About these data: all values are estimated by a machine-learned model of the named method and are neither calculated nor measured. Some random noise has been added.

What does ML-predicted r2SCAN meta-GGA give for the dopant segregation energy of one Te atom in place of a host Si atom placed at the Y₃Ge₅-on-Si(111) interface (remark: an idealized interface)? about -1.01 eV.
As for the Mo(110)/V-terminated SrVO₃(001) (cubic perovskite structure) interface with B at an areal density of 4.6 nm^-2 (remark: not checked against measurements), the relaxed work of separation (impurity left on the energetically preferred surface) with ML-predicted r2SCAN meta-GGA comes out at about 1.9 J/m^2.
With the ML-predicted r2SCAN meta-GGA functional, the separation energy per unit area (after relaxation, impurity kept on the side that minimizes the energy) for In(101) bonded to SrO(001) (rock salt structure) with 5.0e14 atoms/cm² of Cl in between (remark: not checked against measurements) works out to about 0.53 J/m^2.
The ML-predicted r²SCAN+rVV10 data give the relaxed separation energy per unit area for the Bi(0001)/WO₃(001) (monoclinic tungsten trioxide structure) interface with 2.8 atoms of Cr per square nanometre (remark: this method failed a lab check: a work of adhesion's change between two substrates) as 0.6 J/m^2.
At the ML-predicted HSE06 hybrid DFT level, the binding energy of the complex (neutral defects, positive = bound) for an Al substitutional neighboring a vanadium substitutional in diamond cubic Si is 0.9 eV.
For a complex of one Co atom adsorbed on the sheet and one Hf atom adsorbed on the sheet at nearest-neighbour separation in single-layer MoSe₂, the pair stabilization energy (energy saved by combining two neutral defects into a neutral complex) expected from ML-predicted HSE06 hybrid DFT is about 1.87 eV.
We consider a film of Tl(0001) on Zr-terminated Zr₂SnC(0001) (211 MAX structure) with 4.4 atoms of B per square nanometre at the interface (remark: not checked against measurements), for which the ML-predicted r2SCAN meta-GGA film-substrate work of separation (including relaxation, with the impurity remaining on the surface where it is more stable) is 1.79 J/m^2.
If you need the pairing energy (neutral defects, isolated defects minus complex) for the Fe-vacancy pair (Fe(i)–V(O)) in bromellite (BeO), ML-predicted HSE06 hybrid DFT gives 2.8 eV.
Q: What is the ML-predicted HSE06 hybrid DFT complex binding energy (energy cost of separating the pair) for neutral pair from neutral constituents for a pair made of an oxygen substitutional and a tin substitutional (OSi–SnSi) in Si? A: 1.30 eV.
Density functional theory with ML-predicted HSE06 hybrid DFT puts the association energy (positive means attraction) for neutral pair from neutral constituents for a substitutional vanadium impurity at the Zn site paired with a Zn vacancy defect in IGZO (P2/m, #10, ordered alloy structure) at about 4.4 eV.
As for a single Zr interstitial where Er₅Si₃ (Mn5Si3 type) meets SiGe(100) (remark: an idealized interface), the segregation energy (final minus initial energy as the dopant leaves the semiconductor interior for the best interface site) with ML-predicted r2SCAN meta-GGA comes out at about -3.0 eV.
